{"compound": "orthorhombic Ge2 Mo15 N18 Ni4 Sm2", "space_group": "Ima2", "method": "ML-r2SCAN", "resistivity–mean free path product along the worst axis [×10⁻¹⁶ Ω m²]": 109}
{"compound": "Ta4CrMn3", "space_group": "P4/mmm", "method": "ML-r2SCAN", "resistivity–mean free path product along the worst axis [×10⁻¹⁶ Ω m²]": 18.7}
{"compound": "tetragonal Cu6 Ga2 In8 La1 Th3", "space_group": "I-4m2", "method": "ML-r2SCAN", "resistivity–mean free path product along the worst axis [×10⁻¹⁶ Ω m²]": 43.1}
{"compound": "tetragonal Pd5 S1 Zn1", "space_group": "P4/mmm", "method": "ML-r2SCAN", "resistivity–mean free path product along the worst axis [×10⁻¹⁶ Ω m²]": 29.2}